# Values estimated by a neural network for known or invented materials

Ca7Al4Ge6 (Cmmm); ML-r2SCAN meta-GGA; intrinsic resistivity at 300 K 86 μΩ·cm
Al3Fe6P4Ir7 (Cmme); ML-r2SCAN meta-GGA; intrinsic resistivity at 300 K 53 μΩ·cm
CaLa3Rh4O14 (R-3m); ML-r2SCAN meta-GGA; intrinsic resistivity at 300 K 114 μΩ·cm
TiBeSi (P6_3/mmc); ML-r2SCAN meta-GGA; intrinsic resistivity at 300 K 14.0 μΩ·cm
LiTa3N4 (Pnnm); ML-r2SCAN meta-GGA; intrinsic resistivity at 300 K 53 μΩ·cm
BaCu9Al4 (R-3m); ML-DFT (PBEsol); intrinsic resistivity at 300 K 22.4 μΩ·cm
Ta5Ge3 (P6_3/mcm); ML-r2SCAN meta-GGA; intrinsic resistivity at 300 K 90 μΩ·cm
cobalt arsenide (CoAs) (P6_3/mmc); ML-DFT (PBEsol); intrinsic resistivity at 300 K 17.8 μΩ·cm
Mg2VP3 (R-3m); ML-r2SCAN meta-GGA; intrinsic resistivity at 300 K 70 μΩ·cm
Ti4Mn3Co (Pmmm); ML-r2SCAN meta-GGA; intrinsic resistivity at 300 K 18.9 μΩ·cm
Ca8Sc15Si30Ni13 (Amm2); ML-DFT (PBEsol); intrinsic resistivity at 300 K 54 μΩ·cm
Ba4MgGa12 (Fmm2); ML-r2SCAN meta-GGA; intrinsic resistivity at 300 K 71 μΩ·cm
vanadium sesquisulfide (V2S3) (P6_322); ML-r2SCAN meta-GGA; intrinsic resistivity at 300 K 112 μΩ·cm
YbCuSb2 (P4/nmm); ML-r2SCAN meta-GGA; intrinsic resistivity at 300 K 23.4 μΩ·cm
Rh2AuIn2 (P21); ML-DFT (PBEsol); intrinsic resistivity at 300 K 26.3 μΩ·cm
BaAg8As4 (I4/m); ML-DFT (PBEsol); intrinsic resistivity at 300 K 56 μΩ·cm
Cu2ZrRu (Pmna); ML-r2SCAN meta-GGA; intrinsic resistivity at 300 K 22.9 μΩ·cm
Y2MnAg5Au2 (P6_3/mmc); ML-DFT (PBEsol); intrinsic resistivity at 300 K 28.8 μΩ·cm
BaIr3Zn2 (P4132); ML-PBEsol + SOC; intrinsic resistivity at 300 K 104 μΩ·cm
Ti13Ni2 (P-1); ML-r2SCAN meta-GGA; intrinsic resistivity at 300 K 184 μΩ·cm
ZrTa10TiC10 (P-3); ML-r2SCAN meta-GGA; intrinsic resistivity at 300 K 32.3 μΩ·cm
Zn4Pd3Cu (Pnma); ML-r2SCAN meta-GGA; intrinsic resistivity at 300 K 6.0 μΩ·cm
MgPtH (P-6m2); ML-r2SCAN meta-GGA; intrinsic resistivity at 300 K 7.7 μΩ·cm
MgZr3B4C2 (R-3m); ML-DFT (PBEsol); intrinsic resistivity at 300 K 18.8 μΩ·cm
SrAuSi3 (I4mm); ML-r2SCAN meta-GGA; intrinsic resistivity at 300 K 19.5 μΩ·cm
SrNb2Ir2 (I4/mmm); ML-PBEsol + SOC; intrinsic resistivity at 300 K 34.8 μΩ·cm
Ta5Si3N (P6_3/mcm); ML-DFT (PBEsol); intrinsic resistivity at 300 K 46.0 μΩ·cm
SrAg2InF8 (P-1); ML-DFT (PBEsol); intrinsic resistivity at 300 K 126 μΩ·cm
ZnAl6Si2 (C2/m); ML-r2SCAN meta-GGA; intrinsic resistivity at 300 K 6.1 μΩ·cm
Sn5Te6 (P-1); ML-r2SCAN meta-GGA; intrinsic resistivity at 300 K 111 μΩ·cm
Sc5Pt2Mg3 (Cmcm); ML-r2SCAN meta-GGA; intrinsic resistivity at 300 K 77 μΩ·cm
PrRh6Ge4 (P-6m2); ML-r2SCAN meta-GGA; intrinsic resistivity at 300 K 26.0 μΩ·cm